ML-r2SCAN+rVV10 predicts that the SnAg2SeS2 (110) surface in #36 (from the bulk band edges) has an electron affinity of 5.24 eV.
ML-r2SCAN predicts that Ti7RhZn8N16 in #1 has an ionic permittivity of 10.1.
ML-r2SCAN predicts that Mo5BBi2 in I4/mcm has a net magnetic moment of 0.000 μB per atom.
ML-r2SCAN predicts that Ru2NiCo3CaBa3 in #15 has an interband ε2 (1.25 eV) of 21.1.